Estimates, from a fitted model

Update: GdBi₂Cl₀.₉₆Br₀.₀₄O₄ ML-estimated band gap is 2.6 electron volts.
Recall that the ML-estimated formation enthalpy of silver sulfide (AgS₅) is -0.03 eV/atom.
# room-temperature ML-estimated compression modulus for erbium copper silicide (ErCu₂Si₂)
value = '119 GPa'
Caption: Hg₃CuS₂Cl₄ unit cell. ML-estimated band gap energy: 2.67 electron-volts.
As a reference point, barium cadmium oxide (Ba₂CdO₃) has an ML-estimated band gap E_g of 3.17 electron volts.
> what's the room-temperature ML-estimated bandgap of cadmium arsenide (Cd₄As₃)?
0.48 eV
yttrium copper antimonide (YCuSb) has an ML-estimated coefficient of thermal conductivity of 5.4 W m⁻¹ K⁻¹ at room temperature.
The ML-estimated band gap exhibited by SrAl2Se0.6S3.4 is 4.38 eV.